A fitted model's guesses.

[ML-HSE06] tetragonal Ba5Ag6Mo10Au3O3 [#107]: estimated VBM–CBM gap = 0.00 eV
[ML-HSE06] monoclinic ZnSi2Br10 [#6]: high-frequency dielectric constant = 2.98
[ML-r2SCAN+rVV10] orthorhombic C4H4CdN10 [#60]: E_f = 0.08 eV per atom
[ML-r2SCAN+rVV10] tetragonal OsIn2Ga [#136], temperature: 300: average LTC at 300 K excluding isotope scattering, from r2SCAN Boltzmann transport calculations = 5.4 W/mK
[ML-r2SCAN, quasi-harmonic to first order] rhombohedral lanthanum aluminum oxide [#167]: r²SCAN orientation-averaged coefficient of linear thermal expansion at 300 K = 8.0 ppm/K
[ML-r2SCAN] hexagonal SrRuGe3 [#194]: incompressibility = 91 GPa
[ML-r2SCAN] triclinic Cr12NiP3 [#1]: E_f = -0.15 eV per atom
[ML-r2SCANh] triclinic Tl3SbTeS2 [#2]: high-frequency dielectric constant = 10.4
[ML-r2SCAN+rVV10] Ba2ZnN2(110) covered by Sc4C3(100) (remark: this method failed a lab check): separation work = 1.71 J/m2
[ML-r2SCAN] (2 1 1) tetragonal BaGd2Ge2 surface [#127]: vacuum work function = 2.82 eV
[ML-r2SCAN+rVV10 with HSE06 band edges] Re(0001) on Mg-ended KMgF3(001) (cubic perovskite structure): electron injection barrier = 4.68 eV
[ML-r2SCAN] orthorhombic Sr3Cu6Ni4Se3O6 [#64]: E_f = -1.18 eV per atom
[ML-r2SCAN with HSE06 band edges] monoclinic La5O2NS4 [#12], H interstitial, in the growth limit that most favours this defect (remark: further charges may be stable): defect formation enthalpy with the Fermi energy at midgap = 0.16 eV
[ML-r2SCAN] BaHo2NiO5 [Immm]: rigidity modulus = 79 GPa
[ML-r2SCAN] orthorhombic HoNiCu4 [#65]: Drude plasma energy ħΩ_p = 5.18 eV
[ML-HSE06 + spin-orbit coupling] Hg0.3125Cd0.6875S/Cd0.375Mg0.625S0.125Se0.6875Te0.1875 on Zn0.5Cd0.5Se(001) (remark: this method failed a lab check): conduction-band offset (Cd0.375Mg0.625S0.125Se0.6875Te0.1875 minus Hg0.3125Cd0.6875S) = 1.06 eV